Rough figures, taken from calculations and perturbed at random.

For the Al–C complex (AlZr–CO) in monoclinic zirconia, the approximate HSE06 complex binding energy for neutral defects (> 0 is attractive) is about 3.18 eV.
For R-3m NaRhO2(0001) on P4/ncc Sr3SiO5(110), the band offset CBM(NaRhO2) − CBM(Sr3SiO5) expected from approximate r2SCAN+rVV10 with HSE06 band edges is -1.15 eV.
Checked the approximate HSE06 segregation energy E_seg from the GaN interior for Sn substituting for Al or Ga at the Al0.25Ga0.75N/GaN(0001) interface (2.85×10¹⁴ per cm²) and got -0.01 eV.
For the Ge–vacancy complex (GeSi–VSi) in β-silicon nitride (remark: Ge_Si–v_Si can rearrange into a lower defect; v_Si can rearrange into a lower defect), the approximate HSE06 complex binding energy for Ge_Si⁰ + Vac_Si²⁻ ⇌ (Ge_Si–Vac_Si)²⁻ (> 0 is attractive) is about -0.4 eV.
The value we adopt for the approximate r2SCAN+rVV10 (VASP, on a learned potential's structure, cutoff ev: 450, mesh ang: 32) segregation energy per defect of the second variant of the Σ13(510) copper grain boundary with oxygen occupying interstitial position 2 is about -0.77 eV.
Estimated band offset VBM(PbTiO3) − VBM(KMgH3) for a cubic PbTiO3 (100)/KMgH3 (100) stack (approximate r2SCAN+rVV10 with HSE06 band edges): about -0.75 eV.
For interstitial O in cubic Y2O3 (Ia-3), the metastable acceptor level (0/−) above E_v expected from approximate PBE0 is about 2.4 eV.
The approximate r2SCAN functional places the double donor level (2+/+) above E_v for the Hf–vacancy complex (HfAl–VN) in wurtzite aluminum nitride at 2.04 eV.
System: Ga migration by the interstitial mechanism in WSe2 (P63/mmc, bulk 2H, charge +1) (remark: r2SCAN's barrier changed by -0.13 eV from the smaller supercell to the larger, so it may not be converged in the cell's size); functional: approximate HSE06; barrier to migration along the (0 0 1) plane: about 1.10 eV.
With the approximate HSE06 functional, the band offset VBM(AlN) − VBM(GaN) for the AlN/GaN(0001) heterojunction works out to about -0.62 eV.
For P in place of As at the interface of Al0.5Ga0.5As on GaAs(001) (1.56×10¹⁴ per cm²), the segregation energy E_seg from the Al0.5Ga0.5As interior at the approximate HSE06 level of theory is -0.01 eV.
The value we adopt for the approximate HSE06 complex binding energy for O_As⁻ + Te_As⁺ ⇌ (O_As–Te_As)⁰ (> 0 is attractive) of the O–Te complex (OAs–TeAs) in zincblende aluminum arsenide (remark: the host may rearrange around O_As–Te_As(0)) is about 0.7 eV.
Evaluating the band offset CBM(PtSTe) − CBM(Mo0.75W0.25S2) for a PtSTe/Mo0.75W0.25S2 van der Waals heterostructure with approximate r2SCAN+rVV10 with HSE06 band edges gives about 0.1 eV.
Q: What is the approximate dielectric-dependent hybrid + SOC band offset CBM(K0.5Na0.5NbO3) − CBM(SrHf0.25Ge0.75O3) for SrHf0.25Ge0.75O3/K0.5Na0.5NbO3 grown on SrTiO3(001) (remark: this method failed a lab check: barrier for electrons)? A: -1.72 eV.
Within the approximate r2SCAN with HSE06 band edges approximation, the Schottky barrier Φ_p for the AuCu3–6H-SiC (000-1) interface (remark: this method failed its lab check) takes the value 2.47 eV.
The Schottky barrier Φ_p obtained with approximate r2SCAN with HSE06 band edges for the NiSi–GaN (0001) interface (remark: this method failed its lab check) is about 1.91 eV.
Note on the B-on-Si defect in atomic layer 4 (site 2, next to 4 Si atoms) of the Si/amorphous Ti0.50Si0.50 junction, sample 10: Φ_Bn shift with approximate r2SCAN (VASP, relaxed, cells: 4, k points: 1) is 0.88 eV.
Evaluating the band offset VBM(PtSe2) − VBM(Mo0.75W0.25S2) for a Mo0.75W0.25S2/PtSe2 van der Waals heterostructure (remark: this method failed a lab check: barrier for holes) with approximate r2SCAN+rVV10 with HSE06 band edges gives -0.40 eV.
